A fitted model's guesses for possibly hypothetical materials.

Within ML-r2SCAN meta-GGA, BiB2O4(OH) in P31, No. 144 is found to have an electron mass (in the ab plane) of 1.9 m_e.

Within ML-r2SCAN+U, SrCdF4 in I4/mcm, No. 140 is found to have an electron mass (in the ab plane) of 0.5 m_e.

LiReWO6 in P-421m was studied in ML-r2SCAN meta-GGA, where its electron mass (in the ab plane) equals 1.9 m_e.

Within ML-r2SCAN+U, Mg2RuVO6 in R3, No. 146 is found to have an electron mass (in the ab plane) of 3 m_e.

Within ML-r2SCAN+rVV10, Ba2MgPd3Cl18 in P-31c is found to have an electron mass (in the ab plane) of 4 m_e.

K3MnBr5 in I4/mcm, No. 140 was studied in ML-r2SCAN+U+rVV10, where its electron mass (in the ab plane) equals 4 m_e.

Rb3NiPb2F9 in P-3m1, No. 164 was studied in ML-r2SCAN+U, where its electron mass (in the ab plane) equals 3 m_e.

Ta3OI7 in P63mc, No. 186 was studied in ML-r2SCAN+rVV10, where its electron mass (in the ab plane) equals 4 m_e.

K7SrLa2B15O30 in R32, No. 155 was studied in ML-r2SCAN meta-GGA, where its electron mass (in the ab plane) equals 0.8 m_e.

Within ML-r2SCAN+rVV10, C12H20O6 in R3 is found to have an electron mass (in the ab plane) of 4 m_e.

GeS in I4/m was studied in ML-r2SCAN+rVV10, where its electron mass (in the ab plane) equals 0.7 m_e.

Within ML-r2SCAN meta-GGA, Sr2RuO5 in I4mm is found to have an electron mass (in the ab plane) of 6 m_e.

SrAsO3 in P4/mbm, No. 127 was studied in ML-r2SCAN+U, where its electron mass (in the ab plane) equals 0.6 m_e.

Within ML-r2SCAN meta-GGA, Y10S19 in P42/n, No. 86 is found to have an electron mass (in the ab plane) of 0.4 m_e.

Within ML-r2SCAN+U, CoBO3 in R-3c, No. 167 is found to have an electron mass (in the ab plane) of 1.6 m_e.

Within ML-r2SCAN meta-GGA, Ra2Ac3LaPt2O10 in P4/mbm, No. 127 is found to have an electron mass (in the ab plane) of 0.9 m_e.

Within ML-r2SCAN+U, NaInWF6 in P-31c, No. 163 is found to have an electron mass (in the ab plane) of 24 m_e.

Within ML-r2SCAN meta-GGA, Ba5(PO4)6 in R-3 is found to have an electron mass (in the ab plane) of 28 m_e.

Within ML-r2SCAN+rVV10, Ca3ZrO2F6 in R-3m, No. 166 is found to have an electron mass (in the ab plane) of 2.7 m_e.

Within ML-r2SCAN meta-GGA, LiAsTeO6 in P-31c, No. 163 is found to have an electron mass (in the ab plane) of 0.4 m_e.

Within ML-r2SCAN+rVV10, GdOCl in P4/nmm is found to have an electron mass (in the ab plane) of 2.3 m_e.

YScNpO6 in P-31c, No. 163 was studied in ML-r2SCAN meta-GGA, where its electron mass (in the ab plane) equals 21 m_e.

Within ML-r2SCAN meta-GGA, CaSnGe3O9 in P-6c2 is found to have an electron mass (in the ab plane) of 0.4 m_e.

Hg2PbSiP4 in I-4 was studied in ML-r2SCAN meta-GGA, where its electron mass (in the ab plane) equals 0.07 m_e.